Zn2SnSiP4 in No. 82, Sn antisite on the Zn site / ML-r²SCAN with HSE06 band edges (remark: further charges may be stable) / transition level above valence band (+1/0): 1.64 eV
Al4As3P in No. 215, vacancy on the P sublattice / ML-DD-RSH-CAM (remark: further charges may be stable) / transition level above valence band (+1/0): 1.57 eV
Sc4SeS5 in No. 12, H at an interstitial site / ML-HSE06 hybrid DFT (remark: further charges may be stable) / transition level above valence band (+1/0): 0.94 eV
GdTaO4 (gadolinium tantalate) in No. 36, Si substituting for Gd / ML-r²SCAN with HSE06 band edges (remark: further charges may be stable) / transition level above valence band (+1/0): 4.27 eV
Zr2Ag4GeSe4S3 in No. 9, vacancy on the S sublattice / ML-DD-RSH-CAM (remark: further charges may be stable) / transition level above valence band (+1/0): 0.71 eV
NaHoS2 in R-3m, S vacancy / ML-HSE06 hybrid DFT (remark: further charges may be stable; 4f levels left out) / transition level above valence band (+1/0): 2.82 eV
AlF3 (aluminum fluoride) in No. 167, O substituting for F / ML-r²SCAN with HSE06 band edges (remark: further charges may be stable) / transition level above valence band (+1/0): 2.10 eV
AuAsO4 in C2/c, Sn on As's site / ML-r²SCAN with HSE06 band edges (remark: further charges may be stable) / transition level above valence band (+1/0): 0.61 eV
lithium magnesium tantalum oxide (LiMgTaO4) in No. 91, N substituting for O / ML-HSE06 hybrid DFT (remark: further charges may be stable) / transition level above valence band (+1/0): 1.81 eV
CdAlSiAs3 in P21, interstitial As / ML-r²SCAN with HSE06 band edges (remark: further charges may be stable) / transition level above valence band (+1/0): 0.69 eV
K2HfSeS2 in No. 2, Se antisite on the S site / ML-HSE06 hybrid DFT (remark: further charges may be stable) / transition level above valence band (+1/0): 0.17 eV
Sr2GaAlSe5 in Cmc21, Br on Se's site / ML-DD-RSH-CAM (remark: further charges may be stable) / transition level above valence band (+1/0): 2.66 eV